compound	symmetry	theory	minimum unscreened plasma energy over polarizations [eV]
NbCrGaN	P6_3mc, no. 186	ML-r2SCAN	1.4